Estimates, from a fitted model

For each compound: ML-estimated direct band gap [eV]; ML-estimated thermal conductivity k [W/(m K)]
Ga3As3Ir | 1.05 3.36
La0.84Sr0.16CoO3 | 1.56 3.75
Cu3O | 1.43 2.63
SrDyAgSe3 | 2.40 1.03
Ag2Al3RbS6 | 3.68 0.71
InCuS0.8O1.2 | 1.32 2.63
YSmCd3S6 (R-3c, No. 167) | 2.74 1.06
Cs3YbBr6 (Fm-3m) | 2.65 0.66
Ge0.29Sn0.71S | 1.35 0.93
PdIn2S4 | 1.84 2.63
GeO (germanium monoxide) | 3.17 6.4
Nd0.9Bi1.1S3 | 1.34 0.69
Zn3.96Sn0.04MnSe5 | 2.47 4.08
WNb3Na9O15 | 4.62 1.53
BiAg2Br5 (R-3m, No. 166) | 2.59 0.252
Ni2Sm2S5 | 0.97 1.71